- silicon bismuth strontium oxide glass (Bi/(Si+Bi+Sr) = 0.35, Sr/(Si+Bi+Sr) = 0.27): ML-r2SCAN with HSE06's shift (remark: a learned potential made the glass; this method failed a lab check) predicted Tauc gap 3.95 eV